Estimated by a model fitted to DFT

Formula & Theory & Remark & Work of separation [J/m2] \\
\hline
cubic ZrRu(110)/L12 ThRh$_3$(110) interface & surrogate r2SCAN+rVV10 & - & 4.4 \\
tetragonal Hf$_3$Ge$_2$(100)/tetragonal FePd(001) interface & surrogate r2SCAN+rVV10 & - & 4.6 \\
C49 HfGe$_2$(010)/tetragonal FePd(101) interface & surrogate r2SCAN+rVV10 & - & 3.2 \\
film of Al$_3$Sc(111) on TiC(110) (rock salt type) & surrogate r2SCAN+rVV10 & this method has passed no lab check, and failed one on pairs that react & 4 \\
B32 LiGa(100)/cubic TiN(100) interface & surrogate r2SCAN+rVV10 & - & 1.5 \\
trigonal Si$_3$N$_4$(10-10)/monoclinic Sr$_2$B$_2$O$_5$(001) interface & surrogate r2SCAN+rVV10 & - & 2.3 \\
hexagonal La(0001)/hexagonal HfB$_2$(0001) interface & surrogate r2SCAN+rVV10 & - & 4.2 \\
cubic CdSe(110)/tetragonal CdZnTe$_2$(100) [zincblende (110)] interface & surrogate r2SCAN+rVV10 & - & 0.9 \\
trigonal GaPO$_4$(10-12)/orthorhombic RbO(011) interface & surrogate r2SCAN+rVV10 & - & 0.8 \\
P63/mmc La(0001) on P4/mmm PdHg(110) & surrogate r2SCAN+rVV10 & - & 2.4 \\
B2 LiTl(110)/tetragonal Ga$_2$AsP(112) [zincblende (110)] interface & surrogate r2SCAN+rVV10 & this method failed a lab check: work of separation & 1 \\
α-Ga(100)/cubic TiRu(111) interface & surrogate r2SCAN+rVV10 & - & 4.2 \\